Machine-learning estimates (not first-principles results):

* HfMn₃V₈ [Cm]: ML-r²SCAN reflectivity at 650 nm 59.9 %
* half-Heusler NbFeSb, T = 300 K: ML-r²SCAN+rVV10 percentage share of four-phonon interactions in the scattering of heat-conducting phonons 3.29